Machine-learning estimates for materials that may not exist:

Task: estimate the ML-r2SCAN meta-GGA result for Sr5InPt2 [P4/mmm, #123].
Answer: Drude plasma energy ħΩ_p 2.50 eV